amorphous Si–Al–Y–O (27.3 at.% Si, 4.8 at.% Al, 2.4 at.% Y and 65.5 at.% O) by ML-r2SCAN+rVV10 (remark: a learned potential made the glass) => density 2.49 g/cm³
ScVO2Cl2 [Pmm2] by ML-r2SCAN+U, with HSE06's ε∞ => static dielectric constant 9.8
ruthenium aluminide (100)/barium peroxide (001) by ML-r2SCAN+rVV10 (remark: this method failed a lab check) => work of separation 3.95 J/m²
CuGa3As2Te2 [P-4m2], Ni on As's site by ML-DD-RSH-CAM (remark: further charges may be stable) => transition level above valence band (0/-1) 0.15 eV